| formula | space group | method | nc(589 nm) |
|---|---|---|---|
| K2SO4 (dipotassium sulfate) | Fddd, no. 70 | ML-r²SCAN shifted to the HSE06 gap | 1.5 |
| I8MnPb3 | R-3m, no. 166 | ML-r²SCAN+rVV10 shifted to the HSE06 gap | 2.5 |
| F5Ni3O | C2, no. 5 | ML-r²SCAN+U shifted to the HSE06 gap | 1.8 |
| CaFeSn(AsO4)3 | C2/c | ML-r²SCAN+U shifted to the HSE06 gap | 1.8 |
| NaCd3FeO6 | R-3c | ML-r²SCAN shifted to the HSE06 gap | 3.2 |
| Cs2InKP2 | Ibam, no. 72 | ML-r²SCAN+rVV10 shifted to the HSE06 gap | 3.1 |
| AgCl3KNa | P21/m, no. 11 | ML-r²SCAN+rVV10 shifted to the HSE06 gap | 1.7 |
| H2TeBr4 | I-42m | ML-r²SCAN+rVV10 shifted to the HSE06 gap | 2.4 |
| Sr2CrO5 | I4mm | ML-r²SCAN shifted to the HSE06 gap | 2.1 |
| Fr6O6Pu | R-3, no. 148 | ML-r²SCAN shifted to the HSE06 gap | 2.0 |
| Ba4Bi6Se13 | P21/m, no. 11 | ML-r²SCAN+rVV10 shifted to the HSE06 gap | 4.2 |
| BiBr5K2O15 | Aem2, no. 39 | ML-r²SCAN shifted to the HSE06 gap + SOC | 1.9 |
| F12MoPb2Te | P4/nbm, no. 125 | ML-r²SCAN+U shifted to the HSE06 gap | 1.8 |
| CuF12Os2Zn | C2, no. 5 | ML-r²SCAN+U shifted to the HSE06 gap | 1.8 |
| BaV2O6 (barium metavanadate) | P-31m, no. 162 | ML-r²SCAN shifted to the HSE06 gap | 2.3 |
| AuBrGdIO2 | P-1, no. 2 | ML-r²SCAN+rVV10 shifted to the HSE06 gap | 2.5 |
| Co2MnO6Pu | R3, no. 146 | ML-r²SCAN+U shifted to the HSE06 gap | 3.1 |
| Al2Br8GaK | R-3, no. 148 | ML-r²SCAN+rVV10 shifted to the HSE06 gap | 1.9 |
| Cs5I8Ti | Cmmm, no. 65 | ML-r²SCAN+U+rVV10 shifted to the HSE06 gap | 1.9 |
| ZrO(CO3) | P-1 | ML-r²SCAN+rVV10 shifted to the HSE06 gap | 1.8 |
| C15H16Cl4S2Sn | C2/c, no. 15 | ML-r²SCAN shifted to the HSE06 gap + SOC | 2.0 |
| Ag3As3Cd2MgO12 | I-4, no. 82 | ML-r²SCAN shifted to the HSE06 gap | 1.9 |
| Br2ClF9 | Pnma, no. 62 | ML-r²SCAN+rVV10 shifted to the HSE06 gap | 1.8 |
| Br4Rb2Se | I4/mmm, no. 139 | ML-r²SCAN+rVV10 shifted to the HSE06 gap | 1.7 |
| BrCl3Gd2H2 | P3m1, no. 156 | ML-r²SCAN+rVV10 shifted to the HSE06 gap | 1.9 |
| H20KMgN4NaSi4 | P21/c, no. 14 | ML-r²SCAN shifted to the HSE06 gap | 1.7 |
| As2La4S9 | Pbcn, no. 60 | ML-r²SCAN shifted to the HSE06 gap + SOC | 2.8 |
| CsF5FeK | P-1, no. 2 | ML-r²SCAN+U shifted to the HSE06 gap | 1.5 |
| Cd2F8NaY | Cmmm, no. 65 | ML-r²SCAN shifted to the HSE06 gap | 1.5 |
| BaZrN2 | I-42d | ML-r²SCAN shifted to the HSE06 gap | 2.6 |
| CrF6NaZn | P-31c, no. 163 | ML-r²SCAN+U shifted to the HSE06 gap | 1.5 |
| In6S15Sr5Zn | I4mm, no. 107 | ML-r²SCAN shifted to the HSE06 gap | 2.4 |